Estimates, from a fitted model

# ML-estimated fundamental band gap [electron-volts]; ML-estimated Debye temperature [K]; ML-estimated bulk modulus B [GPa]
Gd3Si2O8Br0.9I0.1: 5.8, 400, 121
Sr0.93Fe0.07O: 3.5, 410, 98
Ga0.96In0.04Se: 2.0, 210, 32.9
DyZr2SbO8: 4.6, 490, 180
La3W4O16F: 4.1, 320, 95
Ag2SrSnS4: 1.6, 200, 40.4
Fe2Re0.6Mo2.4O8: 0.64, 440, 161
LiS3: 2.3, 290, 20.1
Pr2BaFeO5: 1.8, 350, 114
MnAs2S4: 1.8, 210, 22.7
Cu0.96Co0.04O: 1.4, 340, 118
Li10N3Cl: 2.6, 600, 43.9
LaHS: 2.4, 360, 76
LaTmV2O8: 3.4, 390, 116
Fe0.95Mn0.05Se2: 0.9, 400, 110
TlYb(AsS3)2: 1.6, 190, 28.0
Co0.7Cu0.3O: 1.2, 410, 152
K5Cr9In3AgS21: 1.3, 280, 61
Eu0.97Sr0.03O: 1.1, 340, 108
Na0.94Sr0.06Sb: 0.79, 190, 22.2
Mg3Se2: 2.3, 320, 51
Sr2MoO5: 3.5, 370, 70
PtCuO3: 1.4, 330, 143
RbLu0.7Fe0.3O2: 2.8, 280, 82
Zn5.7Co0.3O5F2: 3.7, 400, 131
MoS0.87O1.13: 1.8, 400, 100
Rb0.7Cs0.3InGe2Se6: 2.1, 170, 21.6
Sm(TlTe)3: 0.70, 130, 25.1
Rb6Ge2Se7: 2.4, 150, 16.4
Al0.5In0.5As: 1.6, 300, 68
RbMgI3 (rubidium magnesium iodide): 4.6, 130, 14.6
Li0.88Ag0.12GaS2: 3.5, 330, 48.9